Within ML-r2SCAN, LaMo2SbO9 (Cmcm) is found to have an average LO phonon energy of 48.7 meV.
ZnSnAsSb (Cc) was studied in ML-r2SCAN, where its average LO phonon energy equals 25.3 meV.
the strontium gallium phosphide Sr3Ga2P4 (Pnnm) was studied in ML-r2SCAN+rVV10 and r2SCAN, where its average LO phonon energy equals 32.8 meV.
Within ML-r2SCAN, La8AgAs3S11 (F-43m) is found to have an average LO phonon energy of 28.6 meV.
the bismuth lanthanum oxide BiLaO3 (C2/c) was studied in ML-r2SCAN, where its average LO phonon energy equals 47.6 meV.
Na4TiSn3H2O9 (C2/c) was studied in ML-r2SCAN, where its average LO phonon energy equals 59.6 meV.
the sodium beryllium zinc phosphide Na3BeZn2P3 (Cmcm) was studied in ML-r2SCAN, where its average LO phonon energy equals 31.7 meV.
In3RhO6 (R-3) was studied in ML-r2SCAN, where its average LO phonon energy equals 59.6 meV.
Within ML-r2SCAN+rVV10 and r2SCAN, Ca2GeSe4 (C2/m) is found to have an average LO phonon energy of 25.8 meV.
Within ML-r2SCAN+rVV10 and r2SCAN, Mg4Cd2Se3S3 (C2/c) is found to have an average LO phonon energy of 35.9 meV.
the thallium lanthanum oxide TlLaO2 (R-3m) was studied in ML-r2SCAN+rVV10 and r2SCAN, where its average LO phonon energy equals 46.6 meV.
Within ML-r2SCAN, BaPdTeO6 (P312) is found to have an average LO phonon energy of 40.9 meV.